ML estimates for known or invented materials:

ML-r²SCAN run on monoclinic Zr3Si2W5O25 (space group P21/c) (remark: without LO-TO splitting) finished: top zone-centre optical mode = 1120 cm^-1
an ML model of the study of a defect (r2SCAN, against HSE06's band edges) run on monoclinic Zr3Al4Hg6O15 (space group P21), Li in an interstitial position (Li_i) (remark: further charges may be stable) finished: ΔH_f of the defect at E_F = E_VBM + E_g/2 in its most favorable growth limit = 0.91 eV